Estimates, from a fitted model

For each compound: ML-estimated characteristic Debye temperature [K]; ML-estimated thermal conductivity [W/(m K)]
NbCu2In = 267, 32
MgPW = 347, 6.8
PrPRu = 284, 10
HoB2Rh2C = 352, 21
Mn2.15Ir1.5Co3.5B2 = 394, 12
OsO3 (osmium trioxide) (Pm-3m, no. 221) = 377, 100
Ba0.92Ni4Bi5.36Ge6.64 = 227, 11
TiZrPO3 = 510, 3.1
Sr8Al12.92Si33.08 = 420, 14
Cu2SiO4 = 479, 5.4
Pb1.66Bi0.34Pd (I4/mcm, no. 140) = 155, 14
EuZn2Co2P4 = 353, 6.0
MnCoBi3 (Cmmm, no. 65) = 114, 5.8
GdFeSb = 253, 4.2
NiPdI2O7 = 263, 1.9
Ca0.4Sr0.6Pd3P = 226, 15
Sr2Mn3P2O2 = 309, 2.9
DyFe4C4 = 505, 5.5
ZrF2 (zirconium difluoride) = 382, 7.0
Ba0.73Sr0.27Pb3 = 129, 10
ordered Zr2Al0.5Ga0.5Ni = 336, 9
MgPd1.25In0.1Sb0.9 = 255, 22
YbTi4Be = 322, 6.4
DyMgP = 363, 10
SrZrGe = 266, 5.2
HoV2BiTe8 = 163, 0.77
YO2N = 409, 4.2
Pd0.8Pt1.2CrGa = 239, 13
Ga2Ru2O7 = 554, 6.7
MnV2CdPd8 = 302, 21
B13Nd = 1020, 74
LaCo2 (Fd-3m, no. 227) = 214, 12